Calculated results with some random noise added

We ran approximate DFT-HSE06 on the (V_N + Si_B) complex in h-boron nitride (space group P6₃/mmc, hexagonal) (remark: Si_B–v_N(0) has rearranged away from the named sites) and found that its E_bind for (Si_B-V_N)× formed from Si_B× + V_N× (isolated defects minus complex) is 4.26 eV.
When the (Sc_Zr + Hf_Zr) complex in monoclinic zirconia is calculated with approximate DFT-HSE06 (remark: the host may rearrange around Sc_Zr(+1)), the E_bind for (Hf_Zr-Sc_Zr)•• formed from Hf_Zr× + Sc_Zr• + h⁺ (isolated defects minus complex) is -0.02 eV.
We ran approximate DFT-HSE06 on Al on Hf's site next to In on Hf's site in monoclinic HfO2 (space group P21/c) (remark: the host may rearrange around Al_Hf–In_Hf(+1); a lower state of Al_Hf–In_Hf(+1) may be missing; the host may rearrange around Al_Hf–In_Hf(0)) and found that its (1+/0) CTL above the VBM is 0.59 eV.
We ran approximate DFT-HSE06 on Ge on Si's site next to P on Si's site in diamond cubic Si (space group Fd-3m) and found that its E_bind for (Ge_Si-P_Si)• formed from Ge_Si× + P_Si• (isolated defects minus complex) is 0.28 eV.
When the (Zn_Al + Hf_Al) complex in sapphire (alumina) is calculated with approximate DFT-HSE06, the E_bind for (Hf_Al-Zn_Al)• formed from Hf_Al• + Zn_Al× (isolated defects minus complex) is 0.24 eV.
When B migration by the vacancy mechanism in SiC (space group P63mc) (4H, on Si's site, paired with a vacancy of Si, charge -2, unpaired electrons: 3) is calculated with approximate DFT-r2SCAN, the energy barrier for migration within the (0 0 1) plane is 3.61 eV.
We ran approximate DFT-HSE06 on the (V_S + Se_S) complex in 2H-molybdenum disulfide and found that its E_bind for (Se_S-V_S)× formed from Se_S× + V_S× (isolated defects minus complex) is -0.19 eV.
We ran approximate DFT-HSE06 on the (Nᵢ + Sc_Al) complex in aluminum nitride and found that its (1+/0) CTL above the VBM is 1.38 eV.
When the (Hᵢ + Mo_W) complex in tungstenite (tungsten disulfide) (space group P6₃/mmc, hexagonal) is calculated with approximate DFT-HSE06, the E_bind for (Mo_W-Hᵢ)× formed from Mo_W× + Hᵢ× (isolated defects minus complex) is 0.17 eV.
We ran approximate DFT-HSE06 on the (P_Si + F_O) complex in disilicon dinitride oxide (space group Cmc2₁, orthorhombic) (remark: the host may rearrange around F_O(0)) and found that its E_bind for neutral defects (isolated defects minus complex) is 4.03 eV.
We ran approximate DFT-HSE06 on copper hopping between interstitial positions in rutile tin dioxide (space group P4₂/mnm, tetragonal) (q=+1) and found that its [0 0 1] migration barrier is 0.42 eV.
When nitrogen hopping between interstitial positions in bixbyite scandium oxide (space group Ia3̄, cubic) (q=-3) is calculated with approximate DFT-r2SCAN (remark: In r2SCAN a form with the displaced host atom further from the guest, or the host further rearranged, lies up to 0.3 eV below the lowest compact form), the energy barrier for three-dimensional migration is 1.88 eV.
We ran approximate DFT-HSE06 on Mg on Zn's site next to N on O's site in wurtzite ZnO (space group P63mc) and found that its (0/1−) CTL above the VBM is 1.51 eV.
We ran approximate DFT-HSE06 on the (V_Si + O_N) complex in β-silicon nitride (space group P6₃/m, hexagonal) (remark: the host may rearrange around O_N–v_Si(+1); the host may rearrange around O_N–v_Si(0); O_N–v_Si can rearrange into a lower defect) and found that its (1+/0) CTL above the VBM is -0.08 eV.
We ran approximate DFT-HSE06 on the (Zn_Ga + Al_Ga) complex in β-gallium oxide (space group C2/m, monoclinic) and found that its E_bind for neutral defects (isolated defects minus complex) is 0.38 eV.
We ran approximate DFT-HSE06 on the (P_N + In_Ga) complex in gallium nitride and found that its E_bind for (In_Ga-P_N)• formed from In_Ga× + P_N• (isolated defects minus complex) is -0.37 eV.
When the (Sr_Hf + Si_Hf) complex in ordered Hf₀.₅Zr₀.₅O₂ (space group Pc, monoclinic) (an ordered alloy) is calculated with approximate DFT-HSE06 (remark: the host may rearrange around Si_Hf–Sr_Hf(0)), the E_bind for (Si_Hf-Sr_Hf)× formed from Si_Hf× + Sr_Hf× (isolated defects minus complex) is 1.92 eV.
We ran approximate DFT-HSE06 on N on O's site next to S on O's site in α-quartz SiO2 (space group P3221) (remark: the host may rearrange around N_O–S_O(+2)) and found that its (2+/1+) CTL above the VBM is 1.71 eV.